Predictions of a model fitted to DFT for known or invented materials

ML-r2SCAN+rVV10 run on Tl4SnSe4 in P21/c finished: effective mass of holes = 1.06 m_0
ML-r2SCAN+rVV10 run on Co(0001) on YSi(010) (CrB structure) (remark: this method failed a lab check) finished: work of separation W_sep = 2.71 J/m2
ML-r2SCAN run on Ca5Ru2Sn5 in No. 12 finished: plasma energy ħω_p = 2.67 eV
ML-r2SCAN run on BaCu2S4Si in No. 23 finished: ε_inf = 5.57
ML-r2SCAN+rVV10 run on trigonal Pd3P2S8(0001) with a tetragonal TaO2(100) overlayer (remark: this method failed a lab check) finished: work of separation W_sep = 0.34 J/m2
ML-PBEsol run on MgSbZn in No. 216, (3 3 1) facet finished: surface energy σ = 0.44 J/m2
ML-r2SCAN+rVV10 with HSE06 band edges run on Hf(10-10)/ML HfS2 junction (remark: this method failed a lab check) finished: electron barrier height = 0.47 eV
ML-HSE06 run on As2BaCa2 in No. 164 finished: ε_inf = 6.39
ML-r2SCAN run on Ca3Pd4 in No. 148, (11-20) facet finished: surface energy σ = 0.96 J/m2
ML-r2SCAN run on interface between crystalline PtHf and a-HfO2, with 2 interfacial O atoms per nm² (remark: a learned potential made the glass; this method failed a lab check) finished: eWF = 3.74 eV
ML-r2SCAN run on amorphous SiO2–HfO2 dielectric stack incorporating a layer of Ga–Mo–O with cation fractions of 75% Ga and 25% Mo (remark: a learned potential made the glass; this method failed a lab check; the HfO2 is largely crystalline) finished: Vth change = 0.092 V
ML-r2SCAN run on Co7Ge4Ti4 in No. 215 finished: shear elastic modulus = 99 GPa
ML-HSE06+SOC run on MgSSe (Se fraction 0.125)–In0.0625Al0.625Ga0.3125As heterointerface, (001) orientation, at the in-plane lattice constant of Al0.8125Ga0.1875As (remark: this method failed a lab check) finished: band offset VBM(first layer) − VBM(second layer) = -2.15 eV
ML-r2SCAN run on glassy Ga0.41Ge0.23Zr0.19Al0.17O1.71 (remark: a learned potential made the glass) finished: DC dielectric constant = 11.9
ML-r2SCAN run on amorphous SiO2–HfO2 dielectric stack incorporating a layer of V–In–O with cation fractions of 75% V and 25% In (remark: a learned potential made the glass; this method failed a lab check; the HfO2 is largely crystalline) finished: Vth change = -0.179 V
ML-r2SCAN+rVV10 run on cuprite Cu2O(111) with an orthorhombic ZnGeN2(100) overlayer (remark: this method failed a lab check) finished: work of separation W_sep = 2.07 J/m2
ML-r2SCAN+rVV10 run on P3121 GeO2(10-11) on R-3c Ga2O3(01-12) (remark: this method failed a lab check) finished: work of separation W_sep = 1.91 J/m2
an ML model of a learned potential run on glassy Si0.58La0.36Ti0.06O1.82 finished: mass per unit volume = 3.92 g/cm³
ML-r2SCAN+rVV10 with HSE06 band edges run on In(101)/GeO2(0001) (quartz structure) interface finished: electron barrier height = 0.19 eV
ML-r2SCAN+rVV10 with HSE06 band edges run on film of tetragonal MgF2(101) on orthorhombic GdAlO3(110) (remark: 4f levels left out) finished: band offset VBM(film) − VBM(substrate) = -2.49 eV
ML-r2SCAN, quasi-harmonic to first order run on NaMgRhWO6 in P-1 finished: r2SCAN-calculated average linear thermal expansivity at T = 300 K = 8.6 10⁻⁶/K
ML-r2SCAN with HSE06 band edges run on Si(111) with a Nb3Pt overlayer, with Ba segregated at the interface (remark: this method failed a lab check) finished: electron barrier height = 0.33 eV
ML-r2SCAN run on FePt25V5 in No. 99, Pt–V exchange defect, charge: 0 finished: defect formation energy E_form of a closely spaced antisite pair = 0.45 eV
ML-r2SCAN+rVV10 run on amorphous Al41Sn37In22 oxide (remark: a learned potential made the glass) finished: density (d) = 5.52 g/cm³